Y8Sb7AsO32 (space group Pm)
functional: ML-DFT (r2SCAN)
VB1–VB2 splitting: 0.010 eV

tetragonal VCoCu (space group P4/nmm, tetragonal)
functional: ML-DFT (r2SCAN)
single-crystal elastic constant C66: 119.7 GPa

cubic AgCaAs (space group F-43m, cubic)
functional: ML-DFT (r2SCAN)
ionic contribution to the dielectric constant: 6.3

orthorhombic BaIrSb2 (space group Cmcm, orthorhombic)
functional: ML-DFT (r2SCAN)
ε2^inter(0.5 eV): 38.7